Estimates for ideal, clean interfaces

Calculations on a Mo2C(101)/Ac(111) junction with ML-r2SCAN+rVV10 yield an interfacial work of separation of 3.01 J m⁻². Calculations on an YPt2(111)/Ni3N(0001) junction with ML-r2SCAN+rVV10 yield an interfacial work of separation of 3.87 J m⁻². Calculations on a Cu(001)/MgF2(100) stack with ML-r2SCAN+rVV10 (remark: this method failed a lab check: a work of adhesion's change between two substrates) yield an interfacial work of separation of 0.36 J m⁻². Calculations on a Sn(100)/IrO2(110) stack with ML-r2SCAN+rVV10 (remark: this method has passed no lab check, and failed one on pairs that react) yield an interfacial work of separation of 2.16 J m⁻². Calculations on a PdAs2(110)/V3Si(110) junction with ML-r2SCAN+rVV10 yield an interfacial work of separation of 4.36 J m⁻². With ML-r2SCAN+rVV10, we obtain for a Sb(0001)/PtSi(011) stack (remark: this method has passed no lab check, and failed one on pairs that react) an interfacial work of separation of 0.88 J m⁻². Calculations on a CoSi(111)/Cd(10-10) junction with ML-r2SCAN+rVV10 yield an interfacial work of separation of 2.4 J m⁻². With ML-r2SCAN+rVV10, we obtain for Pm-3n Nb3Te(110) on I41/a BaWO4(101) (remark: this method failed a lab check: work of separation) an interfacial work of separation of 1.23 J m⁻². Calculations on an InTe(100)/Sb2Te2Se(0001) junction with ML-r2SCAN+rVV10 (remark: this method failed a lab check: work of separation) yield an interfacial work of separation of 0.28 J m⁻². With ML-r2SCAN+rVV10, we obtain for a VNi3(101)/V3Ge(100) junction an interfacial work of separation of 4.81 J m⁻². With ML-r2SCAN+rVV10, we obtain for a NbAs(001)/cubic ZnS(100) junction (remark: this method failed a lab check: work of separation) an interfacial work of separation of 2.41 J m⁻². With ML-r2SCAN+rVV10, we obtain for a TaN(11-20) (P-6m2)/Cr3C(001) junction an interfacial work of separation of 5.23 J m⁻². Calculations on Pmmn Cu3Ge(001) on P21/c Pd7Se2(001) with ML-r2SCAN+rVV10 yield an interfacial work of separation of 2.52 J m⁻². With ML-r2SCAN+rVV10, we obtain for a Ti2C(100)/VTc(110) junction an interfacial work of separation of 4.19 J m⁻². Calculations on a TaN(10-11) (P-6m2)/Gd2BiO2(103) junction with ML-r2SCAN+rVV10 yield an interfacial work of separation of 2.67 J m⁻². With ML-r2SCAN+rVV10, we obtain for a LaH2(111)/Ba2ZnN2(101) junction (remark: this method failed a lab check: work of separation) an interfacial work of separation of 1 J m⁻². With ML-r2SCAN+rVV10, we obtain for P-62m Pd2Ge(10-10) on Pnma ZrPtGe(100) an interfacial work of separation of 3.79 J m⁻². With ML-r2SCAN+rVV10, we obtain for a Cu(110)/Ti2N(110) junction an interfacial work of separation of 4 J m⁻². With ML-r2SCAN+rVV10, we obtain for a fcc Co(111)/TiAl(101) junction an interfacial work of separation of 4.41 J m⁻². With ML-r2SCAN+rVV10, we obtain for a NbBO4(110)/RuTe2(111) junction an interfacial work of separation of 0.27 J m⁻². Calculations on a Na(110)/Ba4Ta2O9(10-10) junction with ML-r2SCAN+rVV10 (remark: this method failed a lab check: work of separation) yield an interfacial work of separation of 0.41 J m⁻². Calculations on a HfS3(001)/BaSnF6(11-20) junction with ML-r2SCAN+rVV10 yield an interfacial work of separation of 0.26 J m⁻². With ML-r2SCAN+rVV10, we obtain for a SrS2(001)/Rh2S3(100) junction an interfacial work of separation of 1.21 J m⁻². With ML-r2SCAN+rVV10, we obtain for a WC(10-10)/GaAs(100) junction (remark: this method failed a lab check: work of separation) an interfacial work of separation of 2.2 J m⁻². With ML-r2SCAN+rVV10, we obtain for a SrF2(111)/K2S3(110) junction an interfacial work of separation of 0.26 J m⁻². With ML-r2SCAN+rVV10, we obtain for Fm-3m ScB12(110) on P213 CoSi(110) an interfacial work of separation of 3.33 J m⁻². Calculations on P42/mnm MoO2(100) on P-62m Pd2Si(11-21) with ML-r2SCAN+rVV10 yield an interfacial work of separation of 1.5 J m⁻². Calculations on an Al(100)/CdCl2(0001) junction with ML-r2SCAN+rVV10 (remark: this method failed a lab check: work of separation) yield an interfacial work of separation of 0.24 J m⁻². With ML-r2SCAN+rVV10, we obtain for a CoPt(001)/Ba2TiO4(001) junction (remark: this method failed a lab check: work of separation) an interfacial work of separation of 0.49 J m⁻². Calculations on a BaAg2(011)/ScNiBi(100) junction with ML-r2SCAN+rVV10 (remark: this method failed a lab check: work of separation) yield an interfacial work of separation of 1.32 J m⁻². Calculations on an Ag(100)/LaPd3(100) junction with ML-r2SCAN+rVV10 yield an interfacial work of separation of 3.19 J m⁻². With ML-r2SCAN+rVV10, we obtain for P63/mmc Re(0001) on Cmcm Ta3N5(001) (remark: this method failed a lab check: work of separation) an interfacial work of separation of 2.9 J m⁻².